{"compound": "amorphous Si57Fe43 oxynitride with 61% N", "method": "ML-r²SCAN", "remark": "a learned potential made the glass", "total dielectric constant (electronic + ionic)": 10.4}
{"compound": "Li6NpO6", "space_group": "R-3m", "system": "oxygen interstitial", "method": "ML-r2SCAN with HSE06 band edges", "remark": "further charges may be stable", "(+/0) thermodynamic transition level above the valence band edge [eV]": 0.91}
{"compound": "Ta4Sn3P", "space_group": "P63/mmc", "method": "ML-r²SCAN", "bulk elastic modulus [GPa]": 148}
{"compound": "PtGe2 on a Si(111) substrate, with interfacial F", "method": "ML-r2SCAN with HSE06 band edges", "remark": "this method failed a lab check", "Ec − EF at the interface [eV]": 0.66}
{"compound": "Er(SeO3)Cl", "space_group": "Pnma", "system": "(001) face, from the bulk band edges", "method": "ML-r²SCAN", "remark": "4f levels left out", "ionization potential [eV]": 7.85}
{"compound": "HfSn on GaAs(001)", "method": "ML-r²SCAN", "interface energy E_int [J/m^2]": 0.25}
{"compound": "La2WRu5B2", "space_group": "P4/mbm", "method": "ML-r²SCAN", "E_f [eV per atom]": -0.27}
{"compound": "a-Ge16Si19Sb8Se57 (at.%)", "method": "ML-r2SCAN+D3", "remark": "a learned potential made the glass", "predicted bandgap without tail states [eV]": 1.78}